Q: What does ML-DFT-r2SCAN give for the (10-14) face of MgAl3GeN5 (R3m)?
A: The IP is 4.88 eV.

Task: estimate the ML-r²SCAN+rVV10 result for the (001) face of Be2HfZrTe2 (P4mm).
Answer: specific surface energy 0.20 J m-2

Task: estimate the ML-r²SCAN+rVV10 result for the (20-1) surface of K2TiTe3 (C2/m) (from the bulk band edges).
Answer: IP 4.01 eV

Task: estimate the ML-r²SCAN+rVV10 result for NiAl(110) on ZnWO4(010) (remark: this method failed a lab check).
Answer: reversible work per unit area to separate the interface into two free surfaces 0.84 J m-2

Q: What does ML-DFT-r2SCAN give for Hf4AlGaSiN4O6 (Pna2_1)?
A: The electron effective mass is 1.21 m_0.

Q: What does ML-DFT-r2SCAN give for Ir2CuZn8 (Immm)?
A: The bare plasma frequency ω_pl is 4.96 eV.

Task: estimate the ML-DFT-r2SCAN result for a neutral S vacancy in TlInS2 (P63/mmc) (S-rich).
Answer: ΔE_f 2.28 eV

Task: estimate the ML-DFT-r2SCAN result for La2Co3PtIn2 (P3m1).
Answer: bare plasma frequency ω_pl 2.58 eV

Task: estimate the ML-r²SCAN+rVV10 result for VNi3(101) on Hf(10-11), coincidence cell 3 (remark: this method failed a lab check).
Answer: work per unit area to separate the interface into two free surfaces 5.20 J m-2

Q: What does ML-DFT-HSE06 give for Sr6GeO8 (Fm-3m)?
A: The predicted band-gap energy is 3.13 eV.

Q: What does ML-DFT-r2SCAN give for the (101) face of Hf4FeN (Imma)?
A: The work function is 3.99 eV.

Q: What does ML-r²SCAN+rVV10 give for ZnTe(110) on cubic PbTiO3(110) (remark: this method failed a lab check)?
A: The work per unit area to separate the interface into two free surfaces is 0.64 J m-2.

Task: estimate the ML-r²SCAN+D3 result for melt-quenched amorphous gallium-germanium-selenium (7 at.% Ga, 33 at.% Ge and 60 at.% Se) (remark: a learned potential made the glass).
Answer: predicted E_g (without band tails) 1.65 eV

Q: What does ML-r²SCAN+rVV10 with HSE06 band edges give for monolayer GaTe on Ni(100) (remark: this method failed a lab check)?
A: The n-type Schottky barrier is 0.76 eV.

Task: estimate the ML-r²SCAN+rVV10 result for the (11-2) surface of La2GeTe (C2/c).
Answer: specific surface energy 0.74 J m-2

Task: estimate the ML model of the study of adsorption in HSE06 (starting from r²SCAN's structures) result for the (21-31) face of Y12Hf2Ga3Co20Sn8 (R-3m).
Answer: HSE06-calculated hydrogen adsorption energy ΔE_H -1.16 eV

Task: estimate the ML-r²SCAN+U and HSE06 result for Co3Mn2V4O14F2 (C2/m).
Answer: ε(0) 11.5

Q: What does ML-DFT-r2SCAN give for Sr4Ca3Au2 (C2/m)?
A: The formation energy per atom is -0.38 eV atom⁻¹.

Task: estimate the ML-DFT-r2SCAN result for La and Sb on each other's sites in LaSbSr2Ga2 (P-3m1) (charge: 0).
Answer: formation energy of a pair of neighbouring anti-site defects 3.56 eV

Task: estimate the ML model of a learned potential result for melt-quenched amorphous Si23.9Al14.6O44.9N16.6.
Answer: density 2.68 g/cm3

Task: estimate the ML-DFT-r2SCAN result for the (01-12) face of SrCdSi2O6 (R-3).
Answer: specific surface energy 0.88 J m-2

Q: What does ML-DFT-r2SCAN give for amorphous SiO2/HfO2 with an oxide layer of 75% Ag and 25% Sr (remark: a learned potential made the glass; this method failed a lab check; the HfO2 is largely crystalline)?
A: The threshold-voltage change (ΔV_TH) is -1.058 V.

Task: estimate the ML-DFT-r2SCAN result for the (011) face of Hf2SbN2 (Fddd).
Answer: work function 4.08 eV

Q: What does ML-r²SCAN+rVV10 give for Rb2PtI2Cl4 (I4/mmm)?
A: The predicted band-gap energy is 0.99 eV.

Q: What does ML-r²SCAN+U give for Zn3Ni(OH)6Cl2 (R-3m)?
A: The electron effective mass is 0.44 m_0.

Task: estimate the ML-r²SCAN with HSE06 band edges result for a C_O center in iron sesquioxide (C2/m) (remark: further charges may be stable).
Answer: transition level ε(+/0) measured from the VBM 1.94 eV

Q: What does ML-r²SCAN+rVV10 give for AmSiO6 (P1)?
A: The K_0 is 49.0 GPa.

Q: What does ML-r²SCAN+rVV10 give for C14H28N12O10 (P-4m2)?
A: The electron effective mass is 5.5 m_0.

Q: What does ML-HSE06 with spin–orbit coupling give for the AlxGa1−xP (x = 0.75)/Si1−xGex (x = 0.9375) interface (substrate: MgS0.75Te0.25(001)) (remark: this method failed a lab check)?
A: The conduction band offset ΔE_c (positive if lower in the first layer) is 0.09 eV.

Task: estimate the ML-DFT-HSE06 result for PbCd2F6 (Immm).
Answer: predicted band-gap energy 4.97 eV

Task: estimate the ML-DFT-HSE06 result for Li4Ag11Al (I4/mmm).
Answer: predicted band-gap energy 0.00 eV

Task: estimate the ML-DFT-r2SCAN result for melt-quenched amorphous Si-Nb-O (cation ratio Si:Nb = 62:38) (remark: a learned potential made the glass).
Answer: static relative permittivity 7.50